Machine-learning estimates, not calculations

{"formula": "corundum (Al2O3)", "case": "Re replacing Al neighboring a Li interstitial defect", "xc": "ML-estimated HSE06", "remark": "shallow levels aren't counted", "(-/0) thermodynamic transition level above the valence band edge [eV]": 6.61}
{"formula": "Si", "case": "substitutional Au dopant neighboring a Ni interstitial defect", "xc": "ML-predicted HSE06", "remark": "shallow levels aren't counted", "(-/0) thermodynamic transition level above the valence band edge [eV]": 0.61}